Estimated by a model fitted to DFT

[ML-hybrid DFT (HSE06)] hafnium oxide (space group Pca2₁), Sc_Hf-Ta_Hf: pair binding energy ((Sc_Hf–Ta_Hf)⁶⁻ formed from Sc_Hf⁻ + Ta_Hf⁵⁻, > 0 is attractive) = -0.54 eV
[surrogate hybrid DFT (HSE06)] 4H-silicon carbide, Au_Si-Mg_Si (remark: shallow levels aren't counted): transition level ε(3-/2-) measured down from the CBM = 1.31 eV
[ML-hybrid DFT (HSE06)] wurtzite gallium nitride, Kᵢ-Liᵢ: pair binding energy ((Kᵢ–Liᵢ)²⁺ formed from Kᵢ⁺ + Liᵢ⁺, > 0 is attractive) = -0.28 eV
[estimated hybrid DFT (HSE06)] sapphire (alumina), Mg_Al-Mg_Al: pair binding energy (neutral defects, > 0 is attractive) = 0.46 eV
[estimated hybrid DFT (HSE06)] diamond cubic Si (space group Fd-3m), Te on Si's site next to interstitial Cr: pair binding energy ((Te_Si–Crᵢ)²⁺ formed from Te_Si⁺ + Crᵢ⁺, > 0 is attractive) = 0.17 eV